At the ML-r²SCAN+rVV10 with HSE06 band edges level, a Rh(100)/PrN(100) Schottky contact (remark: this method failed a lab check; 4f levels left out) shows an electron injection barrier of -0.20 eV. At the ML-r²SCAN with HSE06 band edges level, VSn2 on Ge(111) (remark: this method failed a lab check) shows an electron injection barrier of 0.71 eV. According to an ML model of a dielectric-dependent hybrid + spin-orbit coupling, the junction between β-(Al0.375Ga0.625)2O3 and β-Al0.75In0.25GaO3 (substrate: β-Ga2O3(010)) (remark: this method failed a lab check) has a conduction band offset of the second layer with respect to the first layer of -0.26 eV. According to ML-DFT-HSE06, monoclinic Zn4O(AsO4)2 (#14) has a predicted VBM–CBM gap of 3.73 eV. According to ML-DFT-r2SCAN, NiAu2Ag2 (C2/m) has a plasma energy ħω_p of 5.66 eV. At the ML-r²SCAN+U level, monoclinic Fe8Ti3O18 (#12) shows a bulk modulus B of 168 GPa. According to ML-r²SCAN with HSE06 band edges, ScIr in contact with CdS(0001) (remark: this method failed a lab check) has an electron injection barrier of -0.21 eV. At the ML-DFT-r2SCAN level, AlF3 (R-3c) (remark: without LO-TO splitting) shows a highest phonon wavenumber at q = 0 (without LO–TO splitting) of 680 cm-1. At the ML-DFT-r2SCAN level, the (10-10) facet of hexagonal MgAl2TiO6 (#186) shows a surface energy per unit area of 1.47 J/m2. According to ML-r²SCAN+U, orthorhombic Zr3CoPd2F18 (#44) has an electron band mass of 10.6 m0. According to ML-r²SCAN+rVV10, CeCl3F (C2/m) has a hole effective mass of 2.46 m0. According to ML-r²SCAN+rVV10, a film of Ba(110) on orthorhombic perovskite-structured LaScO3(010) (remark: this method failed a lab check) has an ideal work of separation of 1.83 J/m2.